Rough figures, taken from calculations and perturbed at random

{"compound": "quartz (silica)", "space_group": "P3221", "system": "C-for-Si substitution paired with a S-for-O substitution (CSi–SO)", "method": "approximate hybrid DFT (HSE06)", "remark": "C_Si–S_O can rearrange into a lower defect", "pairing energy for (C_Si–S_O)⁺ from C_Si⁰ + S_O⁺ (> 0 is attractive) [eV]": 1.33}
{"compound": "cubic cuprous oxide", "space_group": "Pn-3m", "system": "interstitial Ti diffusion, cuprite, q=+2", "method": "approximate hybrid DFT (HSE06)", "remark": "At the lowest form or the saddle a carrier is only weakly bound, and spreads over much of the supercell; The lowest form's or the saddle's largest moves, in the smaller cell and then in HSE06, add up to over 0.8 Å, so HSE06's value is less sure; At the highest saddle the closed shell isn't the lowest electronic state", "3D migration barrier [eV]": 1.42}